Predictions of a model fitted to DFT for real and hypothetical materials:

ML-r2SCAN run on HfGe on InGaP2(001) finished: interface energy per unit area = 0.28 J m⁻²
ML-r2SCAN+rVV10 run on PdPt2Se3 (10-14) (space group P6_3/mmc, no. 194) finished: electron work function = 5.36 eV
ML-r2SCAN run on a-Co-Cu-Ge-B (17 at.% Cu, 15 at.% Ge and 13 at.% B, balance Co) (remark: a learned potential made the glass; the modulus is about 15% above a fully relaxed glass's) finished: E-modulus = 133 GPa
ML-r2SCAN run on largely disordered Zn3Ir on top of amorphous ZrO2 (remark: a learned potential made the glass; this method failed a lab check) finished: effective work function of the metal on the dielectric = 3.98 eV
ML-HSEsol run on ordered In0.5Ga0.5SbS4 (space group P1, no. 1) finished: total (electronic + ionic) dielectric constant = 12.5
ML-r2SCAN+rVV10 run on Li4Sr3Nb5O12 (space group Pm, no. 6) finished: compression modulus = 149 GPa
ML-r2SCAN run on film of Ti2N on AlP(110) finished: interface energy per unit area = 1.20 J m⁻²
ML-r2SCAN+rVV10 run on 1L-ZrS3 contacted by Cu(111) finished: unrelaxed W_sep = 1.50 J m⁻²
ML-r2SCAN run on S solute in hcp Co at 900 K finished: grain boundary segregation free energy = -0.92 eV
ML-r2SCAN run on Sr7Ca14Ge10Au5 (space group P4/m, no. 83) finished: compression modulus = 42.3 GPa
ML-HSEsol run on Al31Si16BiSe16 (space group P2) finished: formation energy from the elements = -0.38 eV atom⁻¹
ML-HSE06 run on Bi3Te2S2 (space group C2/m, no. 12) finished: predicted electronic band gap = 0.00 eV